Estimates from a network trained on simulations (not simulated directly)

Formula & Symmetry & Functional & Result \\
\hline
VCu$_{2}$Zn$_{3}$ & P4/mmm & ML-r2SCAN & states at Fermi level 0.28 per eV per atom \\
YCoPdSi2 & I-4m2 & ML-r2SCAN & largest spin moment within a sphere 1.3 μB \\